Machine-learning estimates for known or invented materials

Compound  Symmetry  Functional  Remark  Result
monoclinic Mg₅PdIn₄ (010) surface  P2₁/m, monoclinic  ML-r2SCAN meta-GGA  -  surface energy 0.6 J/m^2
triclinic AgBi₂TaO₄(TeO₃)₂ (121) surface  P-1, triclinic  ML-r2SCAN meta-GGA  -  ionisation energy 5.5 eV
Fm-3m Pt(111) on P-3m1 Ge2As2Te5(0001)  -  ML-r2SCAN+rVV10 with HSE06 band edges  this method failed a lab check  barrier height ΦBn 0.2 eV
orthorhombic SmGaO₃ (110) surface  Pmc2₁, orthorhombic  ML-r2SCAN meta-GGA  -  surface energy 1.4 J/m^2
trigonal Sr₃Au₄Zn₂Ga₂  P-3m1, trigonal  ML-r2SCAN meta-GGA  -  predicted band-gap energy 0.0 eV
amorphous Te73Nb18Ta9 oxide  -  ML-r2SCAN+rVV10  a learned potential made the glass  mass per unit volume 5.6 g cm⁻³
tetragonal SrLaMgNbO₆ (100) surface  I-4, tetragonal  ML-r2SCAN meta-GGA  -  ionisation energy 6.1 eV
IrPd2Pb6  I4/mcm  ML-r2SCAN meta-GGA  -  ΔEf -0.1 eV/atom
TiAl(101) on Ca-ended CaSnO3(010) (orthorhombic perovskite structure)  -  ML-r2SCAN+rVV10 with HSE06 band edges  -  barrier height ΦBn 0.0 eV
AlP₁₋ₓSbₓ (x = 0.9375)–AlAs₁₋ₓSbₓ (x = 0.5) heterointerface (substrate: InAs(001))  -  ML-HSE06 + spin-orbit coupling  this method failed a lab check  barrier height for holes going from AlP₀.₀₆₂₅Sb₀.₉₃₇₅ to AlAs₀.₅Sb₀.₅ 0.2 eV
orthorhombic RbIn₂SbAs (001) surface  Pmmn, orthorhombic  ML-DFT (PBEsol)  -  surface energy 0.2 J/m^2
monoclinic Y₂GaP₃  C2/c, monoclinic  ML-r2SCAN meta-GGA  -  predicted band-gap energy 0.1 eV